Estimates, from a fitted model

Columns: ML-estimated lattice thermal conductivity [W/m·K]; ML-estimated Debye temperature θ_D [kelvins]; ML-estimated elastic modulus E [GPa]
LuAuMg (#216) = 3.72, 196, 73
PbY$_2$O$_4$ (#166) = 3.10, 342, 128
Li$_2$Te$_4$SnZn = 2.43, 183, 29.5
CoSi$_{0.8}$Ge$_{0.2}$ (#198) = 7.0, 565, 269
YbAu$_{4.54}$Al$_8$Si$_{0.46}$ = 2.97, 293, 125
CaPdP = 3.19, 303, 117
DyAl$_5$Fe (#123) = 5.9, 494, 174
Ca$_{0.9212}$Fe$_4$Sb$_{12.07}$Sr$_{0.0188}$ = 1.62, 294, 124
YbAlAu = 3.79, 206, 92
ZrCa$_2$Rh$_2$ = 3.16, 249, 72
ZrGaRu = 6.8, 358, 208
Ca$_{0.147}$Eu$_{0.833}$Fe$_4$Sb$_{12.08}$ = 1.53, 283, 123
LuSnPt = 4.05, 243, 150
InP$_{0.24}$Sb$_{0.76}$ = 6.1, 217, 60
GaP$_{12}$Ir$_4$ = 13.9, 430, 229
CuCdGaSe$_3$ = 2.86, 224, 62
La$_{0.89}$Fe$_4$Sb$_{11.8998}$Ge$_{0.1202}$ = 1.44, 310, 141
Dy$_{0.8455}$Ce$_{0.0445}$Co$_4$Sb$_{12.02}$ = 1.87, 295, 140
ZnCo10P3 = 3.42, 405, 200
AgAs$_5$S$_8$ = 1.21, 206, 33.0
RuNiAs$_6$ = 5.8, 340, 157
CuIn$_{0.76}$Al$_{0.24}$Te$_2$ = 3.64, 200, 54
SrPrSb$_2$ (#62) = 1.94, 215, 70
CaMg2P2 = 5.9, 470, 105